Task: estimate the ML-DFT (r2SCAN) result for La3In2Ge (P-3m1).
Answer: reflectivity for light of wavelength 550 nm 58 %